ML estimates for possibly hypothetical materials (not calculations):

According to ML-r²SCAN+rVV10, the SnO monolayer/TiTe2 interface has an unrelaxed interfacial cleavage energy of 0.22 J m-2.
At the ML-r²SCAN+rVV10 level, monolayer ZrNCl on PdBi2 shows an unrelaxed interfacial cleavage energy of 0.29 J m-2.